Neural-network predictions for possibly hypothetical materials (not first-principles results):

Calculations on orthorhombic CrB (010) on a hexagonal BN (0001) substrate with ML-r²SCAN+rVV10 with HSE06 band edges (remark: this method failed a lab check) yield an electron injection barrier of 2.13 eV.